# Surrogate-model predictions for known or invented materials (not simulated directly)

When glassy Si$_{0.52}$La$_{0.35}$Al$_{0.13}$O$_{0.955}$N$_{0.537}$ is calculated with ML-r2SCAN+rVV10 (remark: a learned potential made the glass), the energy of formation from the elements is -2.60 eV atom⁻¹.
We ran an ML model of the study of a defect (r2SCAN, against HSE06's band edges) on an interstitial H atom (H$_\text{i}$) in TlAlP$_{2}$ in P-4m2 (remark: further charges may be stable) and found that its defect formation energy for a midgap Fermi level, minimized over the allowed atomic chemical potentials is 1.54 eV.
We ran ML-DD-RSH-CAM on La on Li's site in Li7TaO6 in R3 (remark: further charges may be stable) and found that its (0/+) thermodynamic transition level above the valence band edge is 6.64 eV.
When C$_{6}$H$_{6}$MgINO$_{3}$ in P-1 is calculated with ML-r2SCAN+rVV10, the predicted band gap is 3.12 eV.
When a neutral Na-site vacancy (V$_\text{Na}$) in Na$_{6}$CdF$_{12}$ in R-3 (in the sodium-rich limit) is calculated with ML-r2SCAN+rVV10, the defect formation energy is 6.40 eV.
When amorphous Si63Mg32B5 oxynitride with 15% N is calculated with ML-r2SCAN+rVV10 (remark: a learned potential made the glass), the energy of formation from the elements is -2.64 eV atom⁻¹.
When Au(111) [Fm-3m]/TiC(100) [Fm-3m] is calculated with ML-r2SCAN+rVV10 (remark: this method failed a lab check), the work of separation is 1.87 J m⁻².
We ran an ML model of a dielectric-dependent hybrid + SOC on Sr0.5Pb0.5Hf0.5Ti0.5O3/SrZr0.25Hf0.75O3 on CaZr0.75Ti0.25O3(001) (remark: this method failed a lab check) and found that its conduction band step from Sr$_{0.5}$Pb$_{0.5}$Hf$_{0.5}$Ti$_{0.5}$O$_{3}$ to SrZr$_{0.25}$Hf$_{0.75}$O$_{3}$ is 1.50 eV.
We ran ML-r2SCAN+rVV10 on 1L-MoTe$_{2}$/TiSe$_{2}$ and found that its energy per unit area to separate the interface into unrelaxed slabs is 0.30 J m⁻².
We ran ML-r2SCAN0 on CaB$_{2}$O$_{4}$-I (remark: without LO-TO splitting) and found that its maximum zone-center phonon frequency (no LO-TO splitting) is 1628 cm⁻¹.
We ran ML-RPBE on the (10-10) surface of InTaSe2 in P63/mmc and found that its DFT-RPBE CO adsorption energy is -0.90 eV.
When the (201) surface of MnTiGa2 in Pmmm is calculated with ML-r²SCAN, the work function φ is 4.31 eV.
We ran ML-r2SCAN with HSE06 band edges on substitutional Bi on the Sn site (Bi$_\text{Sn}$) in Ba$_{3}$Sn$_{2}$ in P4$_{3}$2$_{1}$2 (remark: further charges may be stable) and found that its (-/0) thermodynamic transition level above the valence band edge is 0.66 eV.
When bilayer V2PtS4 is calculated with ML-r2SCAN+rVV10 (remark: this method failed a lab check), the work of separation is 0.417 J m⁻².
When Ti$_{4}$O$_{3}$Ga(01-18) in R-3m is calculated with an ML model of the study of adsorption in HSE06+D4 (starting from r2SCAN's structures), the E$_{ads}$(N) from HSE06+D4 is -2.12 eV.
When Sb(0001) [R-3m]/CdZnTe$_{2}$(001) [P-4m2] [zincblende (100)] is calculated with ML-r2SCAN+rVV10 (remark: this method failed a lab check), the work of separation is 0.34 J m⁻².
When MgGaF$_{5}$ in P-1 is calculated with ML-r2SCAN and HSE06, the ε$_{∞}$ is 2.02.
We ran ML-HSE on glassy Si$_{46}$As$_{13}$Te$_{41}$ (remark: a learned potential made the glass) and found that its predicted band gap excluding tail states is 1.73 eV.
We ran ML-r²SCAN on the (110) surface of TaO(VO4) in Pnma and found that its ionization potential (IP) is 8.52 eV.
When BaRaGa$_{8}$Os$_{4}$O$_{8}$ in P1 is calculated with ML-r2SCAN+rVV10, the predicted band gap is 1.01 eV.
When KCuPS4 in Pmmn (at 300 K) is calculated with ML-r2SCAN+rVV10, the lattice thermal conductivity without isotope scattering is 0.75 W/mK.
When Y$_{4}$FeCo$_{4}$O$_{14}$ in P2$_{1}$/c is calculated with ML-r2SCAN+U, the hole effective mass m$_{p}$* is 2.27 m_e.
We ran an ML model of a learned potential on glassy (SiO$_{2}$)$_{0.561}$(Al$_{2}$O$_{3}$)$_{0.252}$(La$_{2}$O$_{3}$)$_{0.187}$ and found that its mass density ρ$_{m}$ is 3.66 g/cc.
When Li$_{4}$LaYSc$_{2}$C$_{2}$O$_{4}$ in C2/c is calculated with ML-r²SCAN, the shear modulus G is 83 GPa.
When Cl on O's site in Ca2HfSnGe2O10 in P-1 is calculated with ML-HSE (remark: further charges may be stable), the (0/+) thermodynamic transition level above the valence band edge is 4.50 eV.
We ran ML-r2SCAN+rVV10 with HSE06 band edges on P21/m HfSe3(001) on R-3m Sb2Te3(0001) and found that its valence band step from Sb$_{2}$Te$_{3}$ to HfSe$_{3}$ is -0.74 eV.
When an amorphous SiO$_{2}$/HfO$_{2}$ stack with an oxide layer whose cations are 75% cesium and 25% actinium is calculated with ML-r²SCAN (remark: a learned potential made the glass; this method failed a lab check; the HfO2 is largely crystalline), the ΔV$_{T}$ is -1.855 V.
When MgPtGa in I4mm is calculated with ML-r²SCAN, the predicted band gap is 0.00 eV.
When a-HfSiO$_{4}$ covered by Sb$_{3}$Pd, with 4.5 O/nm² at the interface is calculated with ML-r²SCAN (remark: a learned potential made the glass; this method failed a lab check), the effective work function is 5.28 eV.
We ran ML-r2SCAN+rVV10 with HSE06 band edges on substitutional N on the Se site (N$_\text{Se}$) in Ag$_{2}$SnSe$_{2}$S in Cmc2$_{1}$ (optimal growth conditions for forming the defect) (remark: further charges may be stable) and found that its E$_{form}$ (E$_{F}$ at midgap) is 3.66 eV.
When Sc$_{6}$AgGe in P-6m2 is calculated with ML-r²SCAN, the shear modulus G is 32.4 GPa.
We ran ML-RPBE on Er$_{3}$Mn$_{2}$Co$_{7}$(0001) in R-3m and found that its E$_{ad}$ of O using RPBE is -1.42 eV.